Machine-learning estimates, not calculations

Compound; Space group; Case; Functional; Binding energy (energy released on pairing) for Mg_Hf^× + Co_i^•• -> (Mg_Hf–Co_i)^•• [eV]
monoclinic hafnia; P21/c; Co_i–Mg_Hf complex; surrogate HSE06; 1.37